ML estimates for materials that may not exist:

Compound	Space group	System	Theory	Remark	Result
film of SrNb2O6(010) on trigonal Si3N4(10-10)	-	-	ML-r2SCAN+rVV10 with HSE06 band edges	-	hole barrier from the film into the substrate -2.13 eV
triclinic VThSr2O6	P-1	-	ML-r2SCAN+U	without LO-TO splitting	top zone-centre optical mode 754 cm-1
film of OsP2(101) on MoSe2(0001), lattice match 2	-	-	ML-r2SCAN+rVV10 with HSE06 band edges	-	hole barrier from the film into the substrate 0.15 eV
NaxAg1−xNbO3 (x = 0.5)/LaAlO3 heterojunction on a (001) K0.5Na0.5Ta0.5Nb0.5O3 substrate	-	-	an ML model of a dielectric-dependent hybrid with spin–orbit coupling	this method failed a lab check	hole barrier from the first layer into the second layer 0.63 eV
CdTe	P63mc	Sn on Te's site	an ML model of the study of a defect (r2SCAN+rVV10, against HSE06's band edges)	further charges may be stable	defect formation energy E_f (EF at midgap, most favorable chemical potentials) 1.96 eV
orthorhombic Pt2FeTa2Se11	Cmcm	-	ML-r2SCAN+rVV10	-	incompressibility 39.2 GPa
hexagonal Ir3Ag3Co9Ga8	P6_3/mmc	-	ML-r²SCAN	-	average linear thermal expansion coefficient at 300 K 13.2 ppm/°C
orthorhombic InP3O8(012) surface	Pmmn	from the bulk band edges	ML-HSE06	-	ionization potential 7.78 eV
Al0.3125Ga0.6875As0.4375Sb0.5625/In0.8125Ga0.1875As0.125P0.875 heterojunction on a (001) InP substrate	-	-	ML-HSE06 with spin–orbit coupling	this method failed a lab check	hole barrier from the first layer into the second layer 0.65 eV
CdxMg1−xTe (x = 0.75)/InxAl1−xSb (x = 0.625) heterojunction on a (110) InSb substrate	-	-	ML-HSE06 with spin–orbit coupling	this method failed a lab check	hole barrier from the first layer into the second layer -0.83 eV
trigonal K2P6WO19	P-3	neutral phosphorus vacancy, P-rich conditions	ML-r²SCAN	-	formation energy 10.42 eV
Cu5Au6Zn	P2/m	-	ML-r²SCAN	-	plasma frequency 8.02 eV
Sc0.9Sn0.1O1.55/ML MoTe2	-	-	ML-r2SCAN with hybrid band edges	a learned potential made the glass; this method failed a lab check	conduction band offset (insulator relative to the semiconductor) 1.98 eV
Re3Mg deposited on ZrO2	-	-	ML-r²SCAN	a learned potential made the glass; this method failed a lab check	effective work function 3.64 eV
Sr-doped SnO2 glass (6 cation % Sr)	-	-	ML-r2SCAN+rVV10	a learned potential made the glass	formation energy per atom -1.79 eV/atom
TiC(100) on BaNiO3(11-20)	-	-	ML-r2SCAN+rVV10 with HSE06 band edges	this method failed a lab check	Schottky barrier to the conduction band 0.46 eV
2L-SnP2	-	-	ML-r2SCAN+rVV10	this method failed a lab check	work of adhesion (Wad) 0.360 J/m²
orthorhombic CoMgCuO4	Imma	-	ML-r²SCAN	-	predicted band gap 0.51 eV
La6Ti4Ag2Rh3N15	P-1	-	ML-r²SCAN	-	ε(0) 45.0
Ir10SiB3	Fm-3m	-	ML-r²SCAN	-	plasma frequency 4.07 eV
tetragonal Ag3Pu6K3Cl22	P4mm	-	ML-r2SCAN+rVV10	-	formation enthalpy -2.15 eV/atom
monoclinic SnSr2BaS4	P2/m	-	ML-HSE06	-	electronic dielectric constant 5.51
ScF3(110)/cubic HfO2(110) interface	-	-	ML-r2SCAN+rVV10	this method failed a lab check	ideal work of separation (W_sep) 1.78 J/m²
cubic Ba4SiAs4(111) surface	P-43n	-	an ML model of the study of adsorption in HSE06 (starting from r2SCAN+rVV10's structures)	-	ΔE_ads(CO) at the HSE06 level -0.58 eV
Si0.625Ge0.34375Sn0.03125/Si1−xGex (x = 0.25) heterojunction on a (110) Ge substrate	-	-	ML-HSE06 with spin–orbit coupling	this method failed a lab check	hole barrier from the first layer into the second layer 0.09 eV
cubic germanium (Ge)	Fd-3m	interstitial nitrogen atom, under the most favorable growth conditions for the defect	ML-r2SCAN with HSE06 band edges	further charges may be stable	E_form (EF at midgap) 3.38 eV
Si20.2Y13.1Al6.4O41.6N18.7 glass	-	-	ML-r²SCAN	a learned potential made the glass	formation energy per atom -2.63 eV/atom
BaCa4Te5	R3m	-	ML-HSE06	-	electronic dielectric constant 5.31
Bi(0001) on CaO(001) (rock salt structure)	-	-	ML-r2SCAN+rVV10 with HSE06 band edges	-	Schottky barrier to the conduction band 3.65 eV
orthorhombic CrMnP2	Cmmm	-	ML-r²SCAN	-	formation enthalpy -0.50 eV/atom
Cd(0001) on SrMoO4(001) (scheelite structure)	-	-	ML-r2SCAN+rVV10	this method failed a lab check	separation work 0.39 J/m²
monoclinic TiCr2O8	C2/m	-	ML-HSE06, on the structure from r2SCAN+rVV10	-	ε∞ (HSE06) 4.90